Values estimated by a neural network (not first-principles results)

formula & symmetry & method & lowest plasmon frequency [eV] \\
\hline
HfTi8In15Sb7C & No. 164 & ML-r2SCAN meta-GGA & 14 \\
SrCuSi8Pd14Au7 & No. 160 & ML-r2SCAN meta-GGA & 15 \\
ordered LaIn0.2Ga0.8 & No. 123 & ML-r2SCAN meta-GGA & 12 \\
Ba3Pt3Ga8 & Immm & ML-r2SCAN meta-GGA & 12 \\